Estimates, from a fitted model

Columns: ML-estimated lattice parameter a [Å]; ML-estimated Young's modulus [GPa]; ML-estimated Debye temperature [K]; ML-estimated α_L [10⁻⁶/K]
F4̄3m Sm₄CdAu: 11.63 61 180 14
P6₃/mmc K₃V₂Br₉: 7.01 19.0 140 31
I4/mcm Cl₅CsCu₂: 8.99 19.1 150 30
P6₃/mmc TbPd₂Cu₉: 5.580 131 300 14
Fd3̄m Gd₂InTaO₇: 10.19 210 430 7.7
Pm3̄m Ba₀.₈₉Sr₀.₁₁LiF₃: 4.059 103 410 27
Fm3̄m YSbO₄: 6.82 192 470 7.2
P2₁3 BiNiTe: 6.54 107 210 13
F4̄3m TiSSb: 6.266 137 370 12
P4/nmm BaZnPCl: 4.362 64 280 18
P3̄ Li₂SnH₆O₆: 5.510 66 470 21
I4̄2d GaGd(NaSe₂)₂: 7.91 39.6 210 19
P6̄ Zr₂P₇Rh₁₂: 8.31 216 340 10
P31m Sb₂GeO₃F₂: 8.23 49.5 260 16